* SiSeTe [P21/c], interstitial Te: ML-r2SCAN+rVV10 with HSE06 band edges (remark: further charges may be stable) (+/0) level relative to the valence band maximum 0.46 eV
* glassy Sb₂₅Si₁₃Te₆₂: an ML model of a learned potential ρ 5.30 g cm⁻³